Approximate values from a learned model for real and hypothetical materials (not simulated directly)

non-crystalline Mo–Y–Zr–Al (44 at.% Mo, 21 at.% Y, 18 at.% Zr and 17 at.% Al) was studied in ML-r2SCAN (remark: a learned potential made the glass), where its density (d) equals 6.7 g/cm^3.
The (301) surface of Sn₁₂Pt₄Cs (space group Im-3) was studied in ML-r2SCAN, where its work function Φ equals 3.9 eV.
Sulfur-site fluorine in sodalite-type Mg₄P₆N₁₂S was studied in ML-HSE06 (remark: further charges may be stable), where its (+/0) thermodynamic transition level above the valence band edge equals 3.8 eV.
W₂Ba₆ON₆ (space group P-3m1) was studied in ML-r2SCAN, where its hole mass equals 1.5 m0.
non-crystalline Ca–Ir–Hf (45 at.% Ca, 32 at.% Ir and 23 at.% Hf) was studied in ML-r2SCAN (remark: a learned potential made the glass; the modulus is about 15% above a fully relaxed glass's), where its Young's modulus equals 42 GPa.
Zr₃P (space group P4₂/n) was studied in ML-PBEsol, where its intrinsic resistivity at 300 K equals 194 μΩ cm.
Within ML-r2SCAN, the (20-21) surface of PtCa₂Si₃ (space group P6/mmm) is found to have a surface energy σ of 1.1 J/m².
Within ML-r2SCAN+rVV10, Sn and S on each other's sites in SnS (space group Fm-3m) (charge: 0) is found to have a formation energy of a pair of neighbouring anti-site defects of 2.4 eV.
Within ML-r2SCAN, AgZnPS4 (space group P-1) is found to have an electron effective mass m* of 1.0 m0.
Silicon-site aluminum in carborundum (space group F-43m) was studied in an ML model of the study of a defect (r2SCAN, against HSE06's band edges) (remark: further charges may be stable), where its E_f(defect) at EF = (EV + EC)/2 for the most favorable chemical potentials equals 1.1 eV.
SiAlCaOx glass (Si:Al:Ca = 48:42:10) was studied in ML-r2SCAN+rVV10 (remark: a learned potential made the glass), where its ΔE_form equals -3.1 eV atom⁻¹.
La–Ga–Te glass (40 at.% La, 9 at.% Ga and 51 at.% Te) was studied in ML-r2SCAN+rVV10 (remark: a learned potential made the glass), where its Young's modulus equals 40 GPa.
Within ML-r2SCAN and r2SCAN+rVV10, Zn3InAlSe6 (space group R3) is found to have a static dielectric constant κ of 9.
Within ML-r2SCAN, Fe₅Cu₃ (space group C2/m) is found to have an estimated Eg of 0.0 eV.
Ba3SrGe2 (space group Ibam) was studied in ML-r2SCAN (remark: without LO-TO splitting), where its highest optical phonon frequency at Γ equals 151 1/cm.
Within ML-HSE06, a rubidium interstitial in NdRbS₂ (space group R-3m) (remark: further charges may be stable; 4f levels left out) is found to have a (+/0) thermodynamic transition level above the valence band edge of 3.1 eV.
Lu2ZrFe (space group Pna21) was studied in ML-r2SCAN, where its plasma frequency equals 1.7 eV.
Within ML-r2SCAN, FePd4B4 (space group I4/mmm) is found to have a bulk elastic modulus of 212 GPa.
a NiPS₃(001)/Ta₃N₅(110) heterostructure, lattice match 3 was studied in ML-r2SCAN+rVV10 with HSE06 band edges, where its band offset VBM(NiPS₃) − VBM(Ta₃N₅) equals -0.9 eV.
Within ML-PBEsol, Nb₂MgS₆ (space group C2) is found to have a formation enthalpy of -1.0 eV atom⁻¹.
LiLaSe2 (space group R-3m) was studied in ML-r2SCAN+rVV10, where its estimated Eg equals 2.1 eV.
strontium gallate (space group Pnma) (at 300 K) was studied in ML-r2SCAN, where its κ_lat without phonon-isotope scattering equals 7 W/(m K).
Within ML-r2SCAN, a HfSi/InAs(100) Schottky junction is found to have an interface energy of 0.8 J/m².
Within ML-r2SCAN, YLaAu2Zn2 (space group P-3m1) is found to have a plasma frequency of 4.5 eV.
Within ML-HSE06, strontium metaniobate (space group Fddd) is found to have an estimated Eg of 4.4 eV.
Sb(0001) bonded to MgO(110) (rock salt structure) was studied in ML-r2SCAN+rVV10 with HSE06 band edges, where its ΦBn equals 3.9 eV.
Within ML-HSE06 with spin–orbit coupling, the In₀.₆₂₅Ga₀.₃₇₅As/In₀.₃₇₅Al₀.₆₂₅As₀.₆₂₅P₀.₃₇₅ heterojunction, pseudomorphic on InAs₀.₆₈₇₅P₀.₃₁₂₅(001) (remark: this method failed a lab check) is found to have a band offset CBM(In₀.₃₇₅Al₀.₆₂₅As₀.₆₂₅P₀.₃₇₅) − CBM(In₀.₆₂₅Ga₀.₃₇₅As) of 0.9 eV.
AlRbGeO₄ (space group Pna2₁) (at 300 K) was studied in ML-r2SCAN, where its κ_lat without phonon-isotope scattering equals 1.4 W/(m K).
Within ML-r2SCAN+rVV10, Zr₂SnGeBi₄S₁₂ (space group P1) (remark: without LO-TO splitting) is found to have a highest optical phonon frequency at Γ of 338 1/cm.
Copper-site scandium in MgCu₂GeTe₄ (space group I-42m) was studied in ML-r2SCAN+rVV10 with HSE06 band edges (remark: further charges may be stable), where its (+/0) thermodynamic transition level above the valence band edge equals 0.7 eV.
the ZrO₂–SnAl interface was studied in ML-r2SCAN (remark: a learned potential made the glass), where its work of separation W_sep without relaxation equals 1.6 J/m².
Within ML-r2SCAN, Pd₈CuZn₇Al₄Mn₄Hf₈ (space group P-4m2) is found to have an estimated Eg of 0.0 eV.